| Compound | Space group | System | Theory | Specific surface energy [J m-2] |
|---|---|---|---|---|
| CaCu2Mg2 | #139 | (112) surface | ML-r²SCAN | 0.9 |